# Machine-learning estimates for materials that may not exist

| Crystal | Method | Remark | Hole barrier from the first layer into the second [eV] |
|---|---|---|---|
| junction between BaTiO3 and YLu0.5Sc0.5O3 on Ba0.5Sr0.5Hf0.25Sn0.75O3(001) | an ML model of a dielectric-dependent hybrid + SOC | this method failed a lab check | 0.1 |
| junction between β-Al0.75In0.5Ga0.75O3 and β-Al0.25In0.5Ga1.25O3 on β-Al0.5In0.25Ga1.25O3(010) | an ML model of a dielectric-dependent hybrid + SOC | this method failed a lab check | -0.1 |
| junction between β-Al0.5In0.25Ga1.25O3 and β-Ga0.75Al1.25O3 on β-Al0.25Ga1.75O3(−201) | an ML model of a dielectric-dependent hybrid + SOC | this method failed a lab check | 0.5 |
| junction between Pb0.5Sr0.5SnO3 and LaScO3 on KTaO3(001) | an ML model of a dielectric-dependent hybrid + SOC | this method failed a lab check | 0.5 |